# Learned estimates of DFT results for known or invented materials (not calculations)

We ran ML-r2SCAN with HSE06's shift on amorphous silicon zirconium oxynitride (Zr/(Si+Zr) = 0.04, N/(N+O) = 0.92) (remark: a learned potential made the glass; this method failed a lab check) and found that its predicted optical band gap (Tauc) is 3.77 eV.
When amorphous Bi63Zr30Nb7 oxide is calculated with ML-r2SCAN with HSE06's shift (remark: a learned potential made the glass; this method failed a lab check), the predicted optical band gap (Tauc) is 3.42 eV.
When amorphous yttrium hafnium zirconium aluminum oxynitride (Hf/(Y+Hf+Zr+Al) = 0.12, Zr/(Y+Hf+Zr+Al) = 0.11, Al/(Y+Hf+Zr+Al) = 0.08, N/(N+O) = 0.12) is calculated with ML-r2SCAN with HSE06's shift (remark: a learned potential made the glass; this method failed a lab check), the predicted optical band gap (Tauc) is 4.04 eV.
When amorphous Zr77Hf23 oxynitride with 30% N is calculated with ML-r2SCAN with HSE06's shift (remark: a learned potential made the glass; this method failed a lab check), the predicted optical band gap (Tauc) is 3.40 eV.
When amorphous Sn0.52Ga0.2Zn0.16W0.12O1.86 is calculated with ML-r2SCAN with HSE06's shift (remark: a learned potential made the glass; this method failed a lab check), the predicted optical band gap (Tauc) is 3.13 eV.
We ran ML-r2SCAN with HSE06's shift on amorphous La0.78B0.19Zr0.03O1.51 (remark: a learned potential made the glass; this method failed a lab check) and found that its predicted optical band gap (Tauc) is 5.17 eV.
When amorphous silicon aluminum oxynitride (Al/(Si+Al) = 0.28, N/(N+O) = 0.31) is calculated with ML-r2SCAN with HSE06's shift (remark: a learned potential made the glass; this method failed a lab check), the predicted optical band gap (Tauc) is 5.57 eV.
When amorphous Si47P36Al17 oxide is calculated with ML-r2SCAN with HSE06's shift (remark: a learned potential made the glass; this method failed a lab check), the predicted optical band gap (Tauc) is 7.52 eV.
When amorphous Sn0.62Ga0.16Si0.16In0.06O1.89 is calculated with ML-r2SCAN with HSE06's shift (remark: a learned potential made the glass; this method failed a lab check), the predicted optical band gap (Tauc) is 2.68 eV.
We ran ML-r2SCAN with HSE06's shift on amorphous Te0.82Ti0.18O2 (remark: a learned potential made the glass; this method failed a lab check) and found that its predicted optical band gap (Tauc) is 3.53 eV.
When amorphous Al0.56B0.37Ge0.07O1.535 is calculated with ML-r2SCAN with HSE06's shift (remark: a learned potential made the glass; this method failed a lab check), the predicted optical band gap (Tauc) is 5.61 eV.
When amorphous Y0.68Mg0.25Zr0.07O1.41 is calculated with ML-r2SCAN with HSE06's shift (remark: a learned potential made the glass; this method failed a lab check), the predicted optical band gap (Tauc) is 5.22 eV.